Approximate values from a learned model for known or invented materials (not calculations)

Na4UO2(CO3)3(0001) (P-3c1)
functional: ML-r²SCAN+rVV10
surface energy: 0.37 J/m2

Ta35WN18(1 -2 0) (P1)
functional: ML-DFT (r2SCAN)
surface energy: 3.00 J/m2

CoZr2TaC2O2 (R-3m), (0001) surface
functional: ML-DFT (PBEsol)
surface energy: 0.64 J/m2

Ca3TiSe4(01-18) (R-3m)
functional: ML-r²SCAN+rVV10
surface energy: 0.55 J/m2

Ba2Pd3O8 (R-3m), (01-18) surface
functional: ML-DFT (r2SCAN)
surface energy: 0.94 J/m2

MoIrAl3(1 1 0) (Pm-3m)
functional: ML-DFT (r2SCAN)
surface energy: 1.82 J/m2

Ca4SnTe5(2 0 1) (P21/m)
functional: ML-r²SCAN+rVV10
surface energy: 0.43 J/m2

Rb2Ca3Mo6S11(0 1 0) (C2/m)
functional: ML-r²SCAN+rVV10
surface energy: 0.62 J/m2

Fe3Ni3B2(0 1 1) (P21)
functional: ML-DFT (r2SCAN)
surface energy: 2.50 J/m2

ZrO2(0 1 1) (Immm)
functional: ML-DFT (r2SCAN)
surface energy: 0.84 J/m2

La15Tl2In3Po10(01-12) (P-3m1)
functional: ML-DFT (r2SCAN)
surface energy: 0.57 J/m2

Sc2Be4C5(1 0 0) (C2/m)
functional: ML-DFT (r2SCAN)
surface energy: 1.67 J/m2